Machine-learning estimates, not calculations

With estimated r2SCAN+rVV10, we obtain for the TiN (001)/YOF (0001) interface (remark: this method failed a lab check: a work of adhesion's change between two substrates) an interface separation energy of 0.57 J/m². Calculations on SiTe₂ (0001) on LuPO₄ (100) with estimated r2SCAN+rVV10 (remark: this method failed a lab check: work of separation) yield a work of separation per unit area of 0.25 J/m².